| Formula | Symmetry | Functional | Result |
|---|---|---|---|
| Sr₂LaTaO₆ | No. 148 | ML-r2SCAN meta-GGA | effective mass of electrons in the (001) plane 0.9 m0 |
| Ni₃Al₅ | No. 65 | ML-r2SCAN meta-GGA | width of the hyperbolic region 0.00 eV |
| Ti₃Al₂In₂PdPt | No. 63 | ML-r2SCAN meta-GGA | vF,rms 2.8 ×10⁵ m/s |
| KNd(MgO₄)₂ | No. 2 | ML-r2SCAN+U shifted to the HSE06 gap | νd 53 |